compound & symmetry & case & method & remark & result \\
\hline
Ti & P63/mmc & dilute Mn solute & ML-r2SCAN & - & heat of solution from its element 0.12 eV \\
amorphous 74B$_2$O$_3$-18Al$_2$O$_3$-8Sc$_2$O$_3$ (mol%) & - & - & ML-r2SCAN+rVV10 & a learned potential made the glass & formation energy -2.76 eV/atom \\